Surrogate-model predictions

{"formula": "bct In(110) on tetragonal MoO2(001)", "xc": "estimated r2SCAN+rVV10", "work of separation [J/m^2]": 1.06}